Predictions of a model fitted to DFT for real and hypothetical materials (not simulated directly)

Calculations on MnTiVSe2S2 [Cm] with ML-r2SCANh yield a density of 4.71 g/cc.